Estimates, from a fitted model

Table. ML-estimated heat of formation [eV/atom].
Nd5N3 (neodymium nitride): -1.3
Sm13Gd3O24 (samarium gadolinium oxide): -3.8
CaSnF4: -3.2
Sc5Fe3 intermetallic: -0.17
AgZnBr3: -0.9
EuSmO3 (europium samarium oxide) (Pnma): -3.6
Li4Sn3F10 (lithium tin fluoride): -2.7
PbAgIO: -0.72
Li3MoP3N8: -0.75
Pd4Yb5 intermetallic: -0.79
Cs6KCuHg3Cl15: -1.6
SrFe2In4S9 (strontium iron indium sulfide): -0.9
Ni17N18 (nickel nitride): 0.13
Tm3Fe5O12 (thulium iron oxide): -2.6
Sm8S7 (samarium sulfide): -2.2
Ce2WN3: -1.5
ScAu6: -0.35
LaFe2: 0.00
LaGaCu4 intermetallic: -0.27
Li2NiF4 (lithium nickel fluoride): -2.8
Se0.9S0.1: 0.01
TiPt2Mg: -0.8
Ge2SI2: -0.27
Fe0.23Cr1.77O3: -2.3